Machine-learning estimates, not calculations

Compound, Theory, Remark, W_sep [J m-2]
NdS(100) (Fm3̄m)/W(100) (Im3̄m) junction, surrogate r2SCAN+rVV10, -, 2.3
ScPt(110) (Pm3̄m)/Re(0001) (P6₃/mmc) junction, surrogate r2SCAN+rVV10, -, 3.6
Ba₂TiSi₂O₈(110) (P4bm)/K₃Sb(0001) (P6₃/mmc) junction, surrogate r2SCAN+rVV10, -, 1.1
Pm-3m HfRu(100) on R3m NiS(10-11), surrogate r2SCAN+rVV10, -, 4
ZrIr₃(100) (Pm3̄m)/Sn(110) (I4₁/amd) junction, surrogate r2SCAN+rVV10, -, 4
Cmcm V2B3(010) on F-43m TiPtSn(110), surrogate r2SCAN+rVV10, this method failed a lab check: work of separation, 3.8
TaMoN(001) (P4/nmm)/ScPdSb(100) (F4̄3m) junction, surrogate r2SCAN+rVV10, this method failed a lab check: work of separation, 1.5
SrHg(111) (Pm3̄m)/Tm(0001) (P6₃/mmc) junction, surrogate r2SCAN+rVV10, -, 1.9
Ta₂N(101̄0) (P3̄1m)/TaIr₃(110) (Pm3̄m) junction, surrogate r2SCAN+rVV10, -, 5
WO₃(001) (P4/nmm)/BaO₂(001) (I4/mmm) junction, surrogate r2SCAN+rVV10, -, 0.4
Ta₄AlC₃(0001) (P6₃/mmc)/Ge(100) (Fd3̄m) junction, surrogate r2SCAN+rVV10, this method failed a lab check: work of separation, 3.1
Ba₃SnO(100) (Pm3̄m)/Hf₅Te₄(100) (I4/m) junction, surrogate r2SCAN+rVV10, -, 0.9
P-3m1 ZrTe2(0001) on C2/m Ni3Sn4(100), surrogate r2SCAN+rVV10, -, 1.2
CoAl₂O₄(100) (Fd3̄m)/ZnSiAs₂(100) (I4̄2d) junction, surrogate r2SCAN+rVV10, -, 1.4
SrSn(010) (Cmcm)/Mo₅Ge₃(110) (I4/mcm) junction, surrogate r2SCAN+rVV10, -, 1.4
ZrO₂(111) (Fm3̄m)/B₆P(0001) (R3̄m) junction, surrogate r2SCAN+rVV10, -, 2.4
V₃B₂(201) (P4/mbm)/Ca₃PN(110) (Pm3̄m) junction, surrogate r2SCAN+rVV10, this method failed a lab check: work of separation, 1.3
K(110)/Nb₂C(0001) interface, surrogate r2SCAN+rVV10, "this method has passed no lab check, and failed one on pairs that react", 1
Pnma SrNbO3(100) on Pm-3m HoRh(110), surrogate r2SCAN+rVV10, -, 2.5
Nb₂B₃(010) (Cmcm)/RuO₂(101) (P4₂/mnm) junction, surrogate r2SCAN+rVV10, -, 4.3
Na₂PtO₂(001) (Immm)/SnSe(010) (Cmcm) junction, surrogate r2SCAN+rVV10, -, 0.5
Pm-3m LaB6(111) on Immm Li2PdO2(011), surrogate r2SCAN+rVV10, this method failed a lab check: work of separation, 1
R-3m Ba3V2O8(0001) on P63/m Si3N4(10-10), surrogate r2SCAN+rVV10, -, 1.8
Fm-3m ZrN(100) on P42/mnm MgSb2O6(001), surrogate r2SCAN+rVV10, this method failed a lab check: work of separation, 3.9